## amorphous Ga–Si–Te (54 at.% Ga, 7 at.% Si and 39 at.% Te)
ML-r2SCAN+rVV10 results
remark: a learned potential made the glass
formation energy relative to the pure elements: -0.2 eV atom⁻¹

## amorphous Fe–Y–Si (72 at.% Fe, 16 at.% Y and 12 at.% Si)
ML-r2SCAN meta-GGA results
remark: a learned potential made the glass
formation energy relative to the pure elements: 0.0 eV atom⁻¹

## amorphous W–Co–Y–B (82 at.% W, 8 at.% Co, 5 at.% Y and 5 at.% B)
ML-r2SCAN meta-GGA results
remark: a learned potential made the glass
formation energy relative to the pure elements: 0.4 eV atom⁻¹

## amorphous Fe–Al–W–Zr (53 at.% Fe, 18 at.% Al, 15 at.% W and 14 at.% Zr)
ML-r2SCAN meta-GGA results
remark: a learned potential made the glass
formation energy relative to the pure elements: 0.1 eV atom⁻¹

## amorphous Zn70Ga22Ag8 oxide
ML-r2SCAN+rVV10 results
remark: a learned potential made the glass
formation energy relative to the pure elements: -1.6 eV atom⁻¹

## amorphous Zr54Y46 oxide
ML-r2SCAN+rVV10 results
remark: a learned potential made the glass
formation energy relative to the pure elements: -3.8 eV atom⁻¹

## amorphous Co–Cr–B (51 at.% Co, 23 at.% Cr and 26 at.% B)
ML-r2SCAN meta-GGA results
remark: a learned potential made the glass
formation energy relative to the pure elements: 0.1 eV atom⁻¹

## amorphous Zr–Fe–B (60 at.% Zr, 4 at.% Fe and 36 at.% B)
ML-r2SCAN meta-GGA results
remark: a learned potential made the glass
formation energy relative to the pure elements: -0.3 eV atom⁻¹

## amorphous Al-Hf-O-N (cation ratio Al:Hf = 52:48, N/(N+O) = 0.22)
ML-r2SCAN+rVV10 results
remark: a learned potential made the glass
formation energy relative to the pure elements: -3.0 eV atom⁻¹

## amorphous Y0.43Al0.32Ta0.25Ox
ML-r2SCAN+rVV10 results
remark: a learned potential made the glass
formation energy relative to the pure elements: -3.5 eV atom⁻¹

## amorphous La0.58B0.23Ti0.19Ox
ML-r2SCAN+rVV10 results
remark: a learned potential made the glass
formation energy relative to the pure elements: -3.5 eV atom⁻¹

## amorphous HfTiAlOx (Hf:Ti:Al = 81:13:6)
ML-r2SCAN+rVV10 results
remark: a learned potential made the glass
formation energy relative to the pure elements: -3.7 eV atom⁻¹

## amorphous Si48La43Zn9 oxide
ML-r2SCAN+rVV10 results
remark: a learned potential made the glass
formation energy relative to the pure elements: -3.3 eV atom⁻¹

## amorphous Zr–B (38 at.% Zr and 62 at.% B, density 2.219 g/cm³)
ML-r2SCAN+rVV10 results
remark: a learned potential made the glass
formation energy relative to the pure elements: -0.4 eV atom⁻¹

## amorphous Ge–As–Se (17 at.% Ge, 47 at.% As and 36 at.% Se)
ML-r2SCAN+rVV10 results
remark: a learned potential made the glass
formation energy relative to the pure elements: 0.0 eV atom⁻¹

## amorphous silicon tin oxide (Sn/(Si+Sn) = 0.45)
ML-r2SCAN+rVV10 results
remark: a learned potential made the glass
formation energy relative to the pure elements: -2.4 eV atom⁻¹

## amorphous Si0.41B0.24Al0.19P0.16Ox
ML-r2SCAN+rVV10 results
remark: a learned potential made the glass
formation energy relative to the pure elements: -2.8 eV atom⁻¹

## amorphous Si-Al-O-N (cation ratio Si:Al = 87:13, N/(N+O) = 0.19)
ML-r2SCAN+rVV10 results
remark: a learned potential made the glass
formation energy relative to the pure elements: -2.5 eV atom⁻¹

## amorphous In34Zn26Ga23Ge17 oxide
ML-r2SCAN+rVV10 results
remark: a learned potential made the glass
formation energy relative to the pure elements: -1.8 eV atom⁻¹

## amorphous Te0.61Al0.21Zr0.18Ox
ML-r2SCAN+rVV10 results
remark: a learned potential made the glass
formation energy relative to the pure elements: -1.9 eV atom⁻¹

## amorphous Al79Cu21 oxide
ML-r2SCAN+rVV10 results
remark: a learned potential made the glass
formation energy relative to the pure elements: -2.9 eV atom⁻¹

## amorphous Si42H58 at 2.053 g/cm³
ML-r2SCAN+rVV10 results
remark: a learned potential made the glass
formation energy relative to the pure elements: 0.2 eV atom⁻¹

## amorphous SiPLaOx (Si:P:La = 82:10:8)
ML-r2SCAN+rVV10 results
remark: a learned potential made the glass
formation energy relative to the pure elements: -3.0 eV atom⁻¹

## amorphous Ge–Si–Sb–Te (28 at.% Ge, 14 at.% Si, 29 at.% Sb and 29 at.% Te)
ML-r2SCAN+rVV10 results
remark: a learned potential made the glass
formation energy relative to the pure elements: 0.1 eV atom⁻¹

## amorphous Ge–Te–S (24 at.% Ge, 29 at.% Te and 47 at.% S)
ML-r2SCAN+rVV10 results
remark: a learned potential made the glass
formation energy relative to the pure elements: -0.2 eV atom⁻¹

## amorphous Si:H (59 at.% H, density 1.983 g/cm³)
ML-r2SCAN+rVV10 results
remark: a learned potential made the glass
formation energy relative to the pure elements: 0.2 eV atom⁻¹

## amorphous Ta0.48Si0.28Ba0.24Ox
ML-r2SCAN+rVV10 results
remark: a learned potential made the glass
formation energy relative to the pure elements: -3.1 eV atom⁻¹

## amorphous Al56B38Si6 oxide
ML-r2SCAN+rVV10 results
remark: a learned potential made the glass
formation energy relative to the pure elements: -2.9 eV atom⁻¹

## amorphous Te0.38Nb0.29P0.25Al0.08Ox
ML-r2SCAN+rVV10 results
remark: a learned potential made the glass
formation energy relative to the pure elements: -2.1 eV atom⁻¹

## amorphous Ge27Se68S5
ML-r2SCAN+rVV10 results
remark: a learned potential made the glass
formation energy relative to the pure elements: -0.2 eV atom⁻¹

## amorphous SiSrPOx (Si:Sr:P = 80:13:7)
ML-r2SCAN+rVV10 results
remark: a learned potential made the glass
formation energy relative to the pure elements: -3.0 eV atom⁻¹

## amorphous Nb0.71Ta0.22Sc0.07Ox
ML-r2SCAN+rVV10 results
remark: a learned potential made the glass
formation energy relative to the pure elements: -2.9 eV atom⁻¹